Machine-learning estimates, not calculations

formula & space group & system & method & remark & result \\
\hline
hexagonal BN & - & Re substituting for B next to a C atom at an interstitial site & ML-estimated HSE06 & shallow levels aren't counted & charge transition level (+1/0) below the conduction band minimum 3.04 eV \\
bixbyite In2O3 & - & first-neighbour pair formed by the Be-on-In substitution and substitutional Ba on the In site & ML-predicted HSE06 & - & neutral binding energy 1.71 eV \\
zinc-blende GaSb & F-43m & In occupying one Ga site and Mg occupying one Ga site side by side & estimated HSE06 & - & pair binding energy at total charge -1 -0.02 eV \\
zinc-blende GaAs & - & complex of substitutional Ba on the Ga sublattice and N on the As site & ML-HSE06 & shallow levels aren't counted & transition level above valence band (+1/0) 0.16 eV \\
wurtzite ZnO & - & Cu_Zn substitution next to interstitial nitrogen & ML-predicted HSE06 & - & energy lowering upon pairing, Cu_Zn(0) + N_i(+1) → Cu_Zn–N_i(+1) 0.63 eV \\
InGaZnO4 & P2/m & nearest-neighbour configuration of S on the O sublattice and one Zr atom in place of a host In atom, an ordered alloy & surrogate HSE06 & - & equilibrium binding energy at the valence band's top -1.17 eV \\
wurtzite AlN & P63mc & nearest-neighbor pair of a Na atom occupying an Al site and As on the N site & ML-predicted HSE06 & shallow levels aren't counted & thermodynamic charge transition level (+4/+3) from the valence band 0.73 eV \\
beta-Si3N4 & P63/m & Y on Si's site next to interstitial Cr & surrogate HSE06 & shallow levels aren't counted & +1/0 charge-state transition energy above the VBM 2.21 eV \\